Neural-network predictions for real and hypothetical materials.

We ran ML-HSE06 on O on F's site in Ca5V3O12F in P63/m (remark: further charges may be stable) and found that its transition level above valence band (0/-1) is 2.73 eV.
When Mg on the Se site (Mg_Se) in Ga2Mg3Se6 in C2 is calculated with ML-HSE06 (remark: further charges may be stable), the transition level above valence band (0/-1) is 2.58 eV.
When Pm at the Hf position (Pm_Hf) in B6CaHfO18Sr6 in R-3 is calculated with ML-r2SCAN with HSE06 band edges (remark: further charges may be stable; 4f levels left out), the transition level above valence band (0/-1) is 1.37 eV.
We ran ML-r2SCAN with HSE06 band edges on Cr on Sc's site in ScN in F-43m (remark: further charges may be stable) and found that its transition level above valence band (0/-1) is 2.82 eV.
When Zn at the In position (Zn_In) in ordered In0.4Al0.6As in Cc is calculated with ML-HSE06 (remark: further charges may be stable), the transition level above valence band (0/-1) is 0.04 eV.
When N at the O position (N_O) in C16H16O5S in P-1 is calculated with ML-HSE06 (remark: further charges may be stable), the transition level above valence band (0/-1) is 2.67 eV.
When F at the Se position (F_Se) in ordered GeSe0.75S0.25 in P-1 is calculated with ML-r2SCAN+rVV10 with HSE06 band edges (remark: further charges may be stable), the transition level above valence band (0/-1) is 1.04 eV.
We ran ML-HSE06 on N on O's site in SrBiO2Br in Cmcm (remark: further charges may be stable) and found that its transition level above valence band (0/-1) is 1.51 eV.
We ran ML-HSE06 on the O vacancy (V_O) in CrO4Ra in I4_1/a (remark: further charges may be stable) and found that its transition level above valence band (0/-1) is 4.15 eV.
We ran ML-HSE06 on Ge at the As position (Ge_As) in tetragonal arsenic anhydride (remark: further charges may be stable) and found that its transition level above valence band (0/-1) is 0.99 eV.
We ran ML-r2SCAN with HSE06 band edges on Ge on the Sc site (Ge_Sc) in GeS5Sc2 in P-1 (remark: further charges may be stable) and found that its transition level above valence band (0/-1) is 1.33 eV.
We ran ML-r2SCAN with HSE06 band edges on Li at the Zn position (Li_Zn) in AsPSiZn in I2_12_12_1 (remark: further charges may be stable) and found that its transition level above valence band (0/-1) is 0.03 eV.
We ran ML-r2SCAN with HSE06 band edges on N at the O position (N_O) in BaCo2Cr8O25 in Ama2 (remark: further charges may be stable) and found that its transition level above valence band (0/-1) is 1.73 eV.
We ran ML-r2SCAN+rVV10 with HSE06 band edges on Gd at the Na position (Gd_Na) in double perovskite Cl6Cs2ErNa (remark: further charges may be stable; 4f levels left out) and found that its transition level above valence band (0/-1) is 6.69 eV.
We ran ML-DD-RSH-CAM on the Ag vacancy (V_Ag) in AgCdNiSe4Si in I-4 (remark: further charges may be stable) and found that its transition level above valence band (0/-1) is 0.23 eV.
We ran ML-HSE06 on N at the S position (N_S) in Ag2BeS4Sn in P-4m2 (remark: further charges may be stable) and found that its transition level above valence band (0/-1) is 0.65 eV.
We ran ML-r2SCAN+rVV10 with HSE06 band edges on Mg at the In position (Mg_In) in indium monophosphide in P6_3mc (remark: further charges may be stable) and found that its transition level above valence band (0/-1) is 0.05 eV.
When Tl vacancy in TlCd(CO2)3 in R3 is calculated with ML-r2SCAN with HSE06 band edges (remark: further charges may be stable), the transition level above valence band (0/-1) is 1.28 eV.
We ran ML-HSE06 on Ag on the Te site (Ag_Te) in AgGaTe3 in C2/c (remark: further charges may be stable) and found that its transition level above valence band (0/-1) is 0.32 eV.
We ran ML-DD-RSH-CAM on the S vacancy (V_S) in CrIn2S6Sc in R3 (remark: further charges may be stable) and found that its transition level above valence band (0/-1) is 2.28 eV.
We ran ML-HSE06 on W at the Sb position (W_Sb) in Ba2GeS10Sb4 in P4_2/mbc (remark: further charges may be stable) and found that its transition level above valence band (0/-1) is 1.55 eV.
When the O vacancy (V_O) in CoO5Tc2 in P2_1/c is calculated with ML-DD-RSH-CAM (remark: further charges may be stable), the transition level above valence band (0/-1) is 1.78 eV.
We ran ML-HSE06 on a Nd interstitial (Nd_i) in GeNd2O5 in Cmcm (remark: further charges may be stable; 4f levels left out) and found that its transition level above valence band (0/-1) is 4.54 eV.
When C at the N position (C_N) in AlNOZn in Pmc2_1 is calculated with ML-r2SCAN with HSE06 band edges (remark: further charges may be stable), the transition level above valence band (0/-1) is 1.82 eV.